compound & symmetry & system & functional & remark & E(1+/0) - E_VBM [eV] \\
\hline
Al6 Fe2 O18 Sc1 Y3 & P2/m, no. 10 & Zr-for-Sc substitution (ZrSc) & ML-DD-RSH-CAM & further charges may be stable & 4.87 \\
KMg(NO2)3 & R3 & Mg on K's site & ML-r²SCAN with HSE06 band edges & further charges may be stable & 2.92 \\
Ge1 O3 Zn1 & R3c, no. 161 & Al-for-Zn substitution (AlZn) & ML-HSE06 hybrid DFT & further charges may be stable & 3.69 \\
ordered InAs0.5P0.5 & R3m, no. 160 & P antisite on the In site (PIn) & ML-HSE06 hybrid DFT & further charges may be stable & 0.84 \\
Na1 O2 Tl1 & R-3m, no. 166 & H interstitial defect (H_i) & ML-HSE06 hybrid DFT & further charges may be stable & 1.92 \\
CuInTe2 & P-4m2 & interstitial Cu & ML-HSE06 hybrid DFT & further charges may be stable & 0.89 \\
C1 In2 O5 & P-1, no. 2 & F-for-O substitution (FO) & ML-HSE06 hybrid DFT & further charges may be stable & 3.56 \\
O9 Sr3 W2 & C2/c, no. 15 & Li interstitial defect (Li_i) & ML-DD-RSH-CAM & further charges may be stable & 4.74 \\